Surrogate-model predictions

With estimated HSE06, we obtain for a single K interstitial and As substituting for Ga on neighbouring sites in zinc-blende GaAs a binding energy when E_F lies at the conduction band's bottom of 0.37 eV. With ML-HSE06, we obtain for Al on Si's site next to Cl on Si's site in 4H-SiC a binding energy (positive if they attract) (Al_Si(-1) + Cl_Si(-1) → Al_Si–Cl_Si(-2)) of -0.02 eV. Calculations on substitutional lanthanum on the hafnium sublattice paired with a cobalt interstitial in monoclinic HfO2 with surrogate HSE06 yield a binding energy for E_F pinned at the conduction band's bottom of 0.19 eV. Calculations on the B_In-V_Ga complex in In0.5Ga0.5As, with In and Ga in alternate (001) planes (the real alloy is mostly random) with estimated HSE06 yield a pair binding energy for a Fermi level at the valence band's top of 0.08 eV. Calculations on the nearest-neighbour configuration of Y occupying one Zn site and substitutional Mn on the Zn site in InGaZnO4 (P2/m) (an ordered alloy) with estimated HSE06 yield a neutral binding energy of 0.1 eV. Calculations on Mn substituting for Al paired with a N atom at an interstitial site in wurtzite AlN (P63mc) with ML-HSE06 yield a complex binding energy with E_F at mid-gap of 1.14 eV. Calculations on Si at a site normally held by W as a nearest neighbour of a single P atom replacing S in bulk 2H-WS2 with estimated HSE06 yield a fixed-charge binding energy for P_S(-1) + Si_W(-2) → P_S–Si_W(-3) of -1.11 eV. With ML-predicted HSE06, we obtain for substitutional S on the Ge site next to interstitial Cu in diamond-cubic Ge (Fd-3m) a neutral complex dissociation energy of 0.79 eV.